These calculated values have been blurred a little, so none is exact

## polar orthorhombic HfO2, Si on Hf's site next to Y on Hf's site
approximate HSE06 results
binding energy of the 0 complex: 0.42 eV